These calculated values have been blurred a little, so none is exact

crystal & space group & case & functional & pair binding energy (Ti_Hf(-2) + O_i(-2) → Ti_Hf–O_i(-4)) [eV] \\
\hline
HfO2 & Pca21 & interstitial O atom paired with Ti occupying one Hf site at nearest-neighbour distance & approximate HSE06 & -0.15 \\